MgNb2Cd3SiO11 (P63mc)
functional: ML-DFT (r2SCAN)
zero point energy: 68.3 meV/atom

Lu2ZnO4 (Cmc21, orthorhombic)
functional: ML-DFT (r2SCAN)
zero point energy: 56.9 meV/atom

Ca6Y2As3PSe4 (P4/mmm, tetragonal)
functional: ML-r²SCAN+rVV10
zero point energy: 29.4 meV/atom

Na4Al3Ge3O12F (P-43n, cubic)
functional: ML-DFT (r2SCAN)
zero point energy: 74.7 meV/atom

Ba4MgTi2O10 (Cmce, orthorhombic)
functional: ML-r²SCAN+U
zero point energy: 56.1 meV/atom

K2Rb4Th3As6O24 (Cm, monoclinic)
functional: ML-DFT (r2SCAN)
zero point energy: 62.6 meV/atom

YAuO3 (Pbcm)
functional: ML-DFT (r2SCAN)
zero point energy: 62.2 meV/atom

MnGaCrO4 (Imma, orthorhombic)
functional: ML-r²SCAN+U
zero point energy: 70.8 meV/atom

CeSnPN (R-3m, rhombohedral)
functional: ML-DFT (r2SCAN)
zero point energy: 40.5 meV/atom

CrSi11O25 (P2, monoclinic)
functional: ML-DFT (r2SCAN)
zero point energy: 102 meV/atom

BaAl4S7 (Pmn21, orthorhombic)
functional: ML-DFT (r2SCAN)
zero point energy: 48.7 meV/atom

NdInS (Pnma, orthorhombic)
functional: ML-DFT (r2SCAN)
zero point energy: 25.9 meV/atom